Rough figures, taken from calculations and perturbed at random.

In approximate HSE06, the solute segregation energy ΔE$_{seg}$ referenced to a bulk-like site in Ge associated with beryllium occupying the germanium site at the interface of GaAs grown on (001)-oriented germanium (1.55 x 10^14 cm^-2) is about -0.54 eV.
In the case of a W–Y defect pair ($\mathrm{W_{Hf}}$–$\mathrm{Y_{Hf}}$) in monoclinic HfO$_{2}$, the donor level (1+/0) above E$_{v}$ from approximate HSE06 is 3.09 eV.
Method: approximate r2SCAN; property: highest saddle-point energy for solute jumps; structure: migration of the $\mathrm{F_{O}}$–$\mathrm{Va_{O}}$ pair in tetragonal HfSiO$_{4}$ (I4$_{1}$/amd, #141, zircon-type, q=+3) (remark: The guest and the vacancy have formal charges of one sign, so they may repel, and be kept together only by the definition; The r2SCAN search in 324 sites also met a path whose top is at only about 1.7 eV); value: about 2.5 eV.
For a system consisting of Mg on B's site next to a vacancy of B in h-BN (P63/mmc) (remark: Mg_B–v_B(-2) may not be converged; Mg_B–v_B(-3) may not be converged; Mg_B–v_B can rearrange into a lower defect), the approximate r2SCAN triple acceptor level (2-/3-) above E$_{v}$ is about 4.15 eV.
In the case of interstitial H diffusion in tetragonal HfSiO$_{4}$ (I4$_{1}$/amd, #141, zircon-type, q=+1), the three-dimensional diffusion barrier (upper limit) from approximate r2SCAN is about 0.8 eV.
For the valence band lineup (film measured from the substrate) for P4/nmm LaOF(100) on Pca21 HfO2(110), the approximate r2SCAN+rVV10 with HSE06 band edges value is about -0.14 eV.
The short answer is that the approximate r2SCAN solute energy difference (germanium interior minus silicon interior) for the Ge/Si(001) heterojunction with C on an interfacial Ge or Si site (1.69 x 10^14 cm^-2) is 0.34 eV.
The short answer is that the approximate r2SCAN migration barrier within the (0 0 1) plane for interstitial B diffusion in orthorhombic Si$_{2}$N$_{2}$O (Cmc2$_{1}$, #36, orthorhombic, q=-1) is about 2.80 eV.
Approximate r2SCAN+rVV10 with HSE06 band edges puts the valence band lineup (film measured from the substrate) for Pnnm CaCl2(100) on I4/mmm BaO2(110) at about -2.82 eV.
Evaluating the binding energy of the complex (neutral pair from neutral constituents, > 0 is attractive) for a La–Ta defect pair ($\mathrm{La_{Hf}}$–$\mathrm{Ta_{Hf}}$) in monoclinic HfO$_{2}$ with approximate HSE06 gives about 4.3 eV.
The approximate r2SCAN data give the binding energy of the complex (($\mathrm{As_{Si}}$–$\mathrm{B_{Si}}$) (q = 0) formed from $\mathrm{As_{Si}}$ (q = +1) + $\mathrm{B_{Si}}$ (q = -1), > 0 is attractive) for an As–B defect pair ($\mathrm{As_{Si}}$–$\mathrm{B_{Si}}$) in α-quartz SiO$_{2}$ (P3$_{2}$21, #154) as about 1.3 eV.
The approximate HSE06 value of the binding energy of the complex (neutral pair from neutral constituents, > 0 is attractive) for an Al–vacancy defect pair ($\mathrm{Al_{Ga}}$–$\mathrm{Va_{O}}$) in β-Ga$_{2}$O$_{3}$ (C2/m, #12) is 0.31 eV.
